Estimates, from a fitted model

For each compound: ML-estimated elastic constant c44 [GPa]; ML-estimated Debye temperature [K]; ML-estimated melting temperature T_m [kelvin]; ML-estimated formation enthalpy [eV/atom]
AgCaCl3: 9, 200, 775, -1.91
Ta2ZnPb3O9: 61, 290, 1480, -2.19
Zr0.4Mo0.6Br3.1: 7.1, 130, 695, -1.13
CeO6: 12, 260, 675, -1.46
Nb1.5Cr1.5: 46, 400, 2138, 0.00
PbS2: 30, 210, 1021, -0.36
CuTa: 90, 300, 1705, 0.01
Mg3Al2Zr3O12: 90, 650, 2201, -3.51